Estimated by a model fitted to DFT

- Pnma SrHfO3(010) on I4/mcm SrS2(112): ML-r2SCAN+rVV10 W_sep 1.2 J/m^2
- CdBr2(0001) (P6_3mc) [4H polytype] grown on ZrSiO4(100) (I4_1/amd): ML-r2SCAN+rVV10 W_sep 0.2 J/m^2